# ML estimates

- hexagonal Ti (titanium) (P63/mmc), isolated Au impurity: ML-DFT-r2SCAN solution energy relative to the elemental solute -0.86 eV
- amorphous In45Mg43Sb12 oxide: ML-r²SCAN+rVV10 (remark: a learned potential made the glass) energy of formation -2.17 eV per atom